Values estimated by a neural network:

When strontium titanium nitride (Sr4TiN4) (P-1) is calculated with ML-r2SCAN meta-GGA, the hole mass is 2.13 m_e.